# ML estimates (not first-principles results)

Q: What does ML-r2SCAN+rVV10 give for R-3m Bi4Te3(10-14) on P-3m1 BaMg2P2(0001)?
A: The interface dipole (ID) is 0.77 eV.

Q: What does ML-r²SCAN give for the calcium tin fluoride CaSnF₆ in R3̄, #148?
A: The Young's modulus E is 31.0 GPa.

Q: What does ML-r2SCAN+rVV10 give for CoMnSe3 in Pca21?
A: The normalized volume derivative of the magnetic moment, (V/M)(dM/dV) is 0.64.

Task: estimate the ML-HSE06 with spin–orbit coupling result for the Al₀.₃₇₅Ga₀.₆₂₅As₀.₆₈₇₅P₀.₃₁₂₅/Ga₀.₄₃₇₅Al₀.₅₆₂₅As interface (substrate: InP(001)).
Answer: predicted energy gap of Al₀.₅₆₂₅Ga₀.₄₃₇₅As 1.50 eV

Task: estimate the ML-r2SCAN+U result for the iron vanadium oxide FeV₃O₉ in P4₂/mnm, #136.
Answer: predicted volume deformation potential of the minimum direct band gap -0.02 eV

Q: What does ML-HSE give for B₁₀H₂₈Cl₂N₂O₂S₂ in P1̄, #2?
A: The predicted min. direct gap is 6.62 eV.

Q: What does ML-r²SCAN give for SrNb8SbPO28 in P21/c?
A: The Fröhlich electron-phonon coupling parameter for holes is 6.9.

Task: estimate the ML-r²SCAN result for a neutral O vacancy in La2ZnZrO6 in Cmc21 (O-rich).
Answer: total magnetic moment change ΔM 0.00 Bohr magnetons

Task: estimate the ML-r²SCAN result for Ca2MgAg in Cmcm.
Answer: B/G ratio 2.72

Q: What does ML-r²SCAN give for the Sr-Ag-In compound Sr₃Ag₂In in P4/mmm, #123?
A: The intensity reflection coefficient at 550 nm is 48.7 %.

Task: estimate the ML-r²SCAN result for Ca4Sc4InGa3Ni8 in P4/nmm.
Answer: ε2 at 0.5 eV excluding the intraband (Drude) term 78

Task: estimate the ML-r²SCAN result for the Y-Sc-Rh compound Y₂Sc₃Rh₂ in C2/m, #12.
Answer: second-order elastic constant C66 28.2 GPa

Task: estimate the ML-r2SCAN+rVV10 result for the Sr-Cu-Mg compound Sr₂CuMg in R3m, #160.
Answer: optical dielectric constant (imaginary part, 633 nm) 5.1

Q: What does ML-r²SCAN give for Ir₁₄Mo₂Sc₃Zr₂₁Tb₈ in Pmc2₁, #26?
A: The daylight transmission at 10 nm thickness is 24.1 %.

Q: What does ML-r²SCAN give for the zinc cadmium tungsten nitride Zn₂CdWN₄ in Pmn2₁, #31?
A: The formation energy per atom including spin-orbit coupling is -0.34 eV/atom.

Task: estimate the ML-r2SCAN+rVV10 result for CeK₂Br₂Cl₄ in I4/mmm, #139.
Answer: hole effective mass along the c axis 1.62 m_0

Q: What does ML-r²SCAN give for Zr4Ta9C11 in P1?
A: The σ_abs/V for a small spherical nanoparticle in water at λ = 700–1350 nm is 5.25 μm²/μm³.

Q: What does ML-r²SCAN give for Cr₈P₃SeS₄ in Cm, #8?
A: The Q_LSP (−ε′/ε″) at 633 nm is 0.01.

Task: estimate the ML-r²SCAN result for the La-Ga-Sc compound LaGa₄Sc₈ in I4/mmm, #139.
Answer: second-order elastic constant C66 43.7 GPa

Task: estimate the ML-r2SCAN+rVV10 result for the Zr-Pd-Zn compound Zr₄Pd₃Zn₈ in P4̄m2, #115.
Answer: reflectivity at the dip 46.0 %

Task: estimate the ML-r2SCAN+U result for CoFe₂O₁₀N₂ in P2₁/c, #14.
Answer: phonon free energy at 200 K 81.5 meV atom⁻¹

Q: What does ML-r2SCAN+rVV10 give for fluorite-type PtIn₂(111) covered by hexagonal Cr₂AlC(0001)?
A: The ΔΦ (Cr₂AlC relative to PtIn₂) is 0.45 eV.

Task: estimate the ML-r²SCAN result for the Sc-Zn-Hg-Au compound Sc₅Zn₅Hg₄Au in P3m1, #156.
Answer: opaque-surface solar absorptance α_sol 41.6 %

Q: What does ML-r2SCAN shifted to the HSE06 gap give for Rb2CdPu3O12 in P1?
A: The predicted onset energy in excess of the band gap Eg is 0.050 eV.